Estimated by a model fitted to DFT

{"formula": "wurtzite AlN", "case": "Sn-on-Al substitution immediately neighbouring the S-on-N substitution", "xc": "estimated HSE06", "neutral-state association energy [eV]": 2.07}
{"formula": "alpha-Al2O3", "case": "Re_Al substitution paired with an extra, interstitial Al atom", "xc": "estimated HSE06", "binding energy with the Fermi level at the conduction band's bottom [eV]": 2.92}
{"formula": "wurtzite GaN", "sg": "P63mc", "case": "Si on Ga's site next to interstitial Co", "xc": "estimated HSE06", "fixed-charge binding energy (q = 0) [eV]": -0.5}
{"formula": "silicon", "case": "extra, interstitial O atom beside interstitial Fe", "xc": "surrogate HSE06", "fixed-charge binding energy for Fe_i(0) + O_i(0) → Fe_i–O_i(0) [eV]": 0.43}